# Machine-learning estimates for known or invented materials

Formula & Symmetry & Method & E_onset (direct absorption, α = 10/μm) [eV] \\
\hline
triclinic Li3SbO3 & P-1 & ML-r2SCAN shifted to the HSE06 gap & 4.30 \\
CeSiBO5 & P31 & ML-r2SCAN+U shifted to the HSE06 gap & 8.15 \\
monoclinic Tl2Sr3I8 & C2/m & ML-r2SCAN+rVV10 shifted to the HSE06 gap & 4.77 \\
monoclinic CaY2Mo4O16 & C2/c & ML-r2SCAN shifted to the HSE06 gap & 5.08 \\
C22H12S & P21 & ML-r2SCAN+rVV10 shifted to the HSE06 gap & 2.58 \\
cubic K3NbTe4 & I-43m & ML-r2SCAN+rVV10 shifted to the HSE06 gap & 2.01 \\
Cr(AsH3)3Br3 & P-1 & ML-r2SCAN+U+rVV10 shifted to the HSE06 gap & 3.59 \\
triclinic Cs3La2HoO6 & P-1 & ML-r2SCAN shifted to the HSE06 gap & 5.19 \\
SrMnOS & Cmc21 & ML-r2SCAN shifted to the HSE06 gap & 4.05 \\
orthorhombic CsK2PuO5 & Immm & ML-r2SCAN+U shifted to the HSE06 gap & 3.61 \\
rhombohedral KSr3NbO6 & R-3c & ML-r2SCAN shifted to the HSE06 gap & 5.22 \\
rhombohedral CsCaAs3O9 & R3 & ML-r2SCAN shifted to the HSE06 gap & 6.22 \\
trigonal Cs2Pu2Sn3Ge3Se10 & P-3m1 & ML-r2SCAN+rVV10 shifted to the HSE06 gap & 2.30 \\
monoclinic RbVO2(SeO3) & P21 & ML-r2SCAN shifted to the HSE06 gap & 4.50 \\
hexagonal HfZrNb4O14 & P63 & ML-r2SCAN shifted to the HSE06 gap & 5.02 \\
BaTeSe2 & Imm2 & ML-r2SCAN+rVV10 shifted to the HSE06 gap & 2.08 \\